Estimates, from a fitted model

compound | ML-estimated bandgap [eV]
PrPS₃ = 2.70
Ga0.85Cr0.15CuO2 = 2.76
GaSb₀.₃₉As₀.₆₁ = 0.81
Ca₁₀C₁₆(B₂S₁₇)₃ = 3.49
Ga₁.₅Sb₀.₅Te₀.₁₅ = 0.69
Sc0.2Ga0.8N = 3.56
CoPO = 0.86
NiTe₀.₉₄W₀.₀₆O₃ = 3.17